Estimates, from a fitted model

ML-estimated C13 [GPa]:
CeMg2 [P63/mmc], 20.2
N2 Zr1, 142
YNi1.2B2Rh0.8C, 138
HfGa1.4775Fe0.4925, 86
Al0.61Y0.39N, 107
ErP0.04V0.96O4, 83
Mg0.92Sc0.08, 22.3
Ce1 Fe2 Si2, 70
Cl2 O18 Se6 Zn7, 31.5
TiGa0.2955B1.6745, 91
aluminum monotelluride (AlTe), 12.7
Mn0.98Mg0.01Ca0.01C0.85Pb0.15O3, 76
TaSe0.192B1.728 [P6/mmm], 147
K6 O6 W1, 22.8
LaAl0.97Ga0.03O3, 94